# A fitted model's guesses for known or invented materials (not calculations)

Calculations on a monoclinic BCrO4F(001) slab in C2/m, no. 12 (from the bulk band edges) with ML-HSE yield an ionisation energy of 9.97 eV.